Approximate values: calculated results with some random noise added.

According to approximate DFT-r2SCAN, the migration barrier for 3D percolation for interstitial sodium (Naᵢ) diffusion in fluorite-type CaF₂ (1+ charge state) equals 3.03 eV.
Modelling vacancy-mediated zinc diffusion on the gallium sublattice in zinc-blende GaAs (4- charge state) (remark: The guest and the vacancy have formal charges of one sign, so they may repel, and be kept together only by the definition) with approximate DFT-HSE06, one finds that the migration barrier for 3D percolation is about 1.77 eV.
Using approximate DFT-HSE06, we find that the migration barrier along [0 0 1] for Mg migration by the interstitial mechanism in SnO2 (P42/mnm, rutile, charge +2) is 0.44 eV.
The approximate DFT-HSE06 prediction for the migration barrier for 3D percolation of interstitial hafnium (Hfᵢ) diffusion in zinc-blende AlAs (1+ charge state, unpaired electrons: 3) (remark: If the spin changes on the way, to 1 unpaired electrons, the barrier in r2SCAN could be as low as 1.39 eV) is 2.1 eV.
Approximate DFT-HSE06 | vacancy-mediated oxygen diffusion on the nitrogen sublattice in wurtzite AlN (2+ charge state) (remark: The guest and the vacancy have formal charges of one sign, so they may repel, and be kept together only by the definition) | 2D migration barrier in the (0 0 1) plane | about 4.45 eV
